Provenance: each value below was estimated by a machine-learned model emulating the named method, and none was calculated or measured. Some random noise has been added.

ML-estimated HSE06 complex binding energy for neutral pair from neutral constituents (> 0 is attractive) for Feᵢ-Cl_Te in zinc-blende cadmium(II) telluride (F4̄3m, no. 216): 0.4 eV.
In the ML-estimated HSE06 description of a Mn interstitial defect adjacent to a substitutional Pt atom in cubic C (Fd-3m, no. 227), the pair binding energy for neutral pair from neutral constituents (energy cost of separating the pair) is about 4.22 eV.
Checked the ML-estimated HSE06 binding energy (positive if they attract) (between neutral defects) for Si on In's site next to interstitial Zr in bixbyite In2O3 (Ia-3) and got -0.01 eV.
Method: ML-estimated HSE06; property: binding energy of the complex for neutral pair from neutral constituents (isolated defects minus complex); structure: Ga on Ti's site next to interstitial Ni in anatase TiO2 (I41/amd); value: 3.2 eV.
Estimated association energy (neutral pair from neutral constituents, energy cost of separating the pair) for a substitutional cobalt impurity at the magnesium site next to an oxygen-site vacancy in rock-salt magnesium monoxide (ML-estimated HSE06): 1.8 eV.
Property: binding energy of the complex (neutral pair from neutral constituents, isolated defects minus complex); system: Cu on Zn's site next to interstitial Nb in ZnTe (F-43m); ML-estimated HSE06 value: 2.5 eV.
What does ML-estimated HSE06 give for the association energy (neutral defects, positive if bound) of N on O's site next to interstitial Mo in alpha-quartz GeO2 (P3121)? 3.89 eV.
The ML-estimated HSE06 association energy (> 0 is attractive) for neutral defects for a substitutional In impurity at the Ti site next to a Sc interstitial defect in anatase titanium dioxide (I41/amd, no. 141) is about 3.63 eV.
This section concerns the complex formed by a substitutional hydrogen impurity at the arsenic site and a substitutional zirconium impurity at the gallium site (H_{As}–Zr_{Ga}) in zinc-blende gallium arsenide, whose binding energy for neutral pair from neutral constituents (> 0 is attractive) in ML-estimated HSE06 is 2.04 eV.
The ML-estimated HSE06 prediction for the binding energy (neutral pair from neutral constituents, energy released on pairing) of v_{O}–Pdᵢ in alpha-Al₂O₃ (R3̄c, No. 167) is about 5.7 eV.
Q: What is the ML-estimated HSE06 Eb (positive if bound) for neutral pair from neutral constituents for C incorporated on the O sublattice paired with P incorporated on the Ga sublattice in monoclinic Ga₂O₃? A: 1.8 eV.
With the ML-estimated HSE06 functional, the pair binding energy (energy of the isolated neutral defects minus that of the neutral pair) for a single nickel adatom immediately neighbouring arsenic substituting for Se in 1L WSe2 works out to 2.1 eV.
According to ML-estimated HSE06, the E_bind (neutral defects, isolated defects minus complex) for a defect pair of a vacant Al site and an interstitial Pd atom in AlN equals 8.7 eV.
In ML-estimated HSE06, the pairing energy for neutral defects (> 0 is attractive) associated with a complex of a substitutional Se impurity at the O site and a substitutional S impurity at the O site in rock-salt MgO is -0.5 eV.
The ML-estimated HSE06 data give the association energy (energy released on pairing, with all species neutral) for a single titanium atom replacing W paired with copper occupying one W site at nearest-neighbour distance in 1L WS2 as about 0.8 eV.
The pairing energy (neutral pair from neutral constituents, energy released on pairing) that ML-estimated HSE06 assigns to a complex of the silver interstitial and the titanium interstitial (Ag(i)–Ti(i)) in ceria (CeO2) is about 0.7 eV.
Method: ML-estimated HSE06; property: binding energy Eb (neutral defects, positive if bound); structure: the C-Si pair (C_i–Si_O) in cuprite (Cu2O); value: 1.36 eV.
